Learned estimates of DFT results for possibly hypothetical materials:

When In3TaO7 (P-1, No. 2) is calculated with ML-r²SCAN (remark: without LO-TO splitting), the highest zone-center phonon is 847 cm⁻¹.

We ran ML-r²SCAN on Cu2MnP2 (R-3m, No. 166) and found that its predicted band gap is 0.00 eV.